Estimates, from a fitted model

# ML-estimated volume per atom [Å³/atom]; ML-estimated Debye temperature [K]; ML-estimated formation enthalpy [eV atom⁻¹]; ML-estimated shear modulus [GPa]; ML-estimated bulk modulus [gigapascals]
Ag2HTi3N3O3 is 11.8 380 -1.6 47.4 125
YbZnO<sub>3</sub> is 11.7 410 -2.7 59 162
Al<sub>0.05</sub>Sn<sub>0.95</sub>Pd<sub>3</sub> is 15.6 300 -0.55 61 165
MgTeWO<sub>6</sub> is 13.0 340 -2.1 37.3 68
LaMnTeO is 22 240 -2.1 32.0 61
EuNbCo<sub>3</sub> is 15.1 280 -0.17 51 136
Ag2As8Br6Hg7 (C2/m) is 27 140 -0.28 12.7 30.0
Ag2SiF6 (P321) is 13.1 210 -2.4 11.4 44.5